compound & symmetry & method & estimated absorption threshold measured from the band-gap energy [eV] \\
\hline
hexagonal Ba2SnS4 & P63cm & ML-r2SCAN+rVV10 shifted to the HSE06 gap & 0.189 \\
monoclinic Tl3Bi2ScTe6 & C2/m & ML-r2SCAN shifted to the HSE06 gap + spin-orbit coupling & 0.492 \\